Estimates for ideal, clean interfaces

- tetragonal TaAs(001) on top of tetragonal CuAl2(110): ML-predicted r2SCAN+rVV10 work of separation 3.31 J m-2
- R-3c Ti2O3(0001) on Fm-3m Mg2Ge(110): ML-predicted r2SCAN+rVV10 (remark: this method failed a lab check: work of separation) work of separation 1.61 J m-2
- B-ended MgB2(0001) covered by Cd(0001): ML-predicted r2SCAN+rVV10 (remark: this method has passed no lab check, and failed one on pairs that react) work of separation 2.14 J m-2
- hexagonal NbSi2(0001) on top of monoclinic TiO(001): ML-predicted r2SCAN+rVV10 work of separation 2.78 J m-2
- cubic CdS(110) on top of tetragonal Cu2S(101): ML-predicted r2SCAN+rVV10 work of separation 0.58 J m-2
- cubic Rb2O(111) on top of rhombohedral KSmS2(0001): ML-predicted r2SCAN+rVV10 work of separation 0.59 J m-2
- bcc Na(111) on top of fcc Pt(111): ML-predicted r2SCAN+rVV10 work of separation 2.22 J m-2
- cubic LaPt2(110) on top of cubic Mo3Si(110): ML-predicted r2SCAN+rVV10 work of separation 3.9 J m-2
- Fm-3m Pt(100) on I4mm Pb2ZrTiO6(110) [perovskite (100)]: ML-predicted r2SCAN+rVV10 (remark: this method failed a lab check: work of separation) work of separation 1.58 J m-2
- Re(0001) on Zr-ended CaZrO3(010) (orthorhombic perovskite structure): ML-predicted r2SCAN+rVV10 (remark: this method failed a lab check: a work of adhesion's change between two substrates) work of separation 1.58 J m-2
- tetragonal Nb3Si2(110) on top of delafossite PtCoO2(0001): ML-predicted r2SCAN+rVV10 work of separation 6.88 J m-2
- hexagonal Pd2Ge(10-10) on top of monoclinic Bi2O3(010): ML-predicted r2SCAN+rVV10 (remark: this method failed a lab check: work of separation) work of separation 0.7 J m-2
- bcc Cs(100) on top of rhombohedral Ga2O3(0001): ML-predicted r2SCAN+rVV10 (remark: this method failed a lab check: work of separation) work of separation 1.08 J m-2
- Fm-3m PbSe(111) on P-3m1 CaZn2As2(0001): ML-predicted r2SCAN+rVV10 work of separation 0.52 J m-2
- orthorhombic FeAl3Si2(001) on top of tetragonal SmSF(001): ML-predicted r2SCAN+rVV10 (remark: this method failed a lab check: work of separation) work of separation 1.43 J m-2
- rhombohedral Ti8C5(01-12) on top of tetragonal MgSiAs2(101): ML-predicted r2SCAN+rVV10 (remark: this method failed a lab check: work of separation) work of separation 1.88 J m-2